Estimated by a model fitted to DFT

CuAu(101) with a NbO(100) overlayer by ML-estimated r2SCAN+rVV10 → work of separation 3.05 J/m²